CaO (space group Fm-3m), Fe on Ca's site; ML-HSE06 hybrid DFT (remark: further charges may be stable); (+/0) donor level below the conduction band: 2.95 eV
barium tetragermanate-type BaSi4O9 (space group No. 150), O_{i}; ML-HSE06 hybrid DFT (remark: further charges may be stable); (+/0) donor level below the conduction band: 5.15 eV
Ca3HfZr2N6 (space group No. 12), Nb_{Hf}; ML-DD-RSH-CAM (remark: further charges may be stable); (+/0) donor level below the conduction band: 0.00 eV
Mg6TiO8 (space group No. 225), Cu_{Ti}; ML-r²SCAN with HSE06 band edges (remark: further charges may be stable); (+/0) donor level below the conduction band: 4.71 eV
CsSmSiSe4 (space group P212121), Sm on Cs's site; ML-HSE06 hybrid DFT (remark: further charges may be stable; 4f levels left out); (+/0) donor level below the conduction band: 0.73 eV
MgHgCd2Se4 (space group I-42m), Ho on Cd's site; ML-HSE06 hybrid DFT (remark: further charges may be stable; 4f levels left out); (+/0) donor level below the conduction band: 0.00 eV
BaAg2SiS4 (space group No. 23), Sr_{Ag}; ML-HSE06 hybrid DFT (remark: further charges may be stable); (+/0) donor level below the conduction band: 0.16 eV
HfP2S6 (space group No. 43), F_{S}; ML-r²SCAN+rVV10 with HSE06 band edges (remark: further charges may be stable); (+/0) donor level below the conduction band: 1.92 eV
TbBi2O4Br (space group No. 123), Sn_{Bi}; ML-HSE06 hybrid DFT (remark: further charges may be stable; 4f levels left out); (+/0) donor level below the conduction band: 1.12 eV
Zn2SnGeN4 (space group No. 31), S_{N}; ML-HSE06 hybrid DFT (remark: further charges may be stable); (+/0) donor level below the conduction band: 0.01 eV
Be2GeSiP4 (space group No. 82), Al_{Be}; ML-r²SCAN with HSE06 band edges (remark: further charges may be stable); (+/0) donor level below the conduction band: 0.07 eV
AgCu3O2 (space group No. 166), Mg_{Cu}; ML-HSE06 hybrid DFT (remark: further charges may be stable); (+/0) donor level below the conduction band: 0.25 eV
Y2O3 (space group No. 206), Zr_{Y}; ML-HSE06 hybrid DFT (remark: further charges may be stable); (+/0) donor level below the conduction band: 0.70 eV
Mg3ZnO4 (space group Pm-3m), F on O's site; ML-r²SCAN with HSE06 band edges (remark: further charges may be stable); (+/0) donor level below the conduction band: 0.02 eV
V2Pd3Se8 (space group No. 55), Se_{i}; ML-r²SCAN with HSE06 band edges (remark: further charges may be stable); (+/0) donor level below the conduction band: 0.73 eV
Mo7IrSe4S12 (space group Pm), Cl on S's site; ML-HSE06 hybrid DFT (remark: further charges may be stable); (+/0) donor level below the conduction band: 0.25 eV
Zn2SnSiP4 (space group No. 82), Co_{Sn}; ML-DD-RSH-CAM (remark: further charges may be stable); (+/0) donor level below the conduction band: 1.80 eV
MgZn2O3 (space group No. 44), Cl_{O}; ML-HSE06 hybrid DFT (remark: further charges may be stable); (+/0) donor level below the conduction band: 0.05 eV
PtSi2O6 (space group No. 15), F_{O}; ML-HSE06 hybrid DFT (remark: further charges may be stable); (+/0) donor level below the conduction band: 2.14 eV
AgCd2AlO4 (space group No. 121), H_{i}; ML-r²SCAN with HSE06 band edges (remark: further charges may be stable); (+/0) donor level below the conduction band: 0.01 eV
ZnP2 (space group No. 205), Si_{P}; ML-r²SCAN with HSE06 band edges (remark: further charges may be stable); (+/0) donor level below the conduction band: 1.54 eV
LaPS4 (space group No. 142), N_{S}; ML-HSE06 hybrid DFT (remark: further charges may be stable); (+/0) donor level below the conduction band: 3.06 eV
Ca3In2O6 (space group No. 139), Tm_{Ca}; ML-HSE06 hybrid DFT (remark: further charges may be stable; 4f levels left out); (+/0) donor level below the conduction band: 0.00 eV
CaFe2O4-type CaCo2O4, F_{O}; ML-r²SCAN with HSE06 band edges (remark: further charges may be stable); (+/0) donor level below the conduction band: 1.78 eV